Surrogate-model predictions

With ML-r2SCAN+rVV10, we obtain for bct In(110) on top of tetragonal TeO2(100) (remark: this method failed a lab check: work of separation) a work of separation of 0.8 J/m².